Estimates, from a fitted model

ML-estimated bandgap [eV]
KCd(BSe₂)₃ is 2.6
KGa0.2Al4.8CdO9 is 5.0
RbNiI3 is 1.5
Cd0.2Zn0.8P4 is 1.1
InP₂S₄Cl is 2.4
Zn₀.₈₅Cd₀.₁₅P₂ is 2.0
KGeI3 is 1.8
Tb₂SiN₂O₂ is 3.9